{"formula": "a-HfO2–crystalline Hf3TaN4 interface", "xc": "ML-r2SCAN meta-GGA", "remark": "a learned potential made the glass", "work per unit area to separate the interface without relaxation [J/m²]": 1.4}
{"formula": "GaNb on amorphous Al2O3", "xc": "ML-r2SCAN meta-GGA", "remark": "a learned potential made the glass", "work per unit area to separate the interface without relaxation [J/m²]": 0.9}
{"formula": "a-SiO2–RuAu interface", "xc": "ML-r2SCAN meta-GGA", "remark": "a learned potential made the glass", "work per unit area to separate the interface without relaxation [J/m²]": 0.1}
{"formula": "a-HfO2–crystalline TaZrN2 interface", "xc": "ML-r2SCAN meta-GGA", "remark": "a learned potential made the glass", "work per unit area to separate the interface without relaxation [J/m²]": 1.2}